Approximate values: calculated results with some random noise added.

The approximate r2SCAN+rVV10 with HSE06 band edges CBO (SnSe2 relative to PbI2) for the 2D heterostructure SnSe2/PbI2 is about -1.0 eV.
Applied to Se on As's site next to a vacancy of Ga in zinc-blende GaAs (F-43m) (remark: v_Ga can rearrange into a lower defect), approximate HSE06 gives the E_b (neutral pair from neutral constituents, energy cost of separating the pair) as 2.0 eV.
In the approximate HSE06 description of the Y–Y complex (Y_Hf–Y_Zr) in ZrHfO4 (Pc, monoclinic, alloy with ordered site occupancy) (remark: the host may rearrange around Y_Hf–Y_Zr(+2); the host may rearrange around Y_Hf(+1); the host may rearrange around Y_Zr(+1)), the E_b (Fermi level at the host's own trapped hole's level, energy cost of separating the pair) is 0.44 eV.
Approximate HSE06 E_b (La_Al^× + Y_Al^× + 2 e⁻ ⇌ (La_Al-Y_Al)′′, energy cost of separating the pair) for the La–Y complex (La_Al–Y_Al) in alpha-Al2O3 (R-3c, rhombohedral) (remark: some electrons of La_Al–Y_Al(-2) may be the host's own): about 0.27 eV.
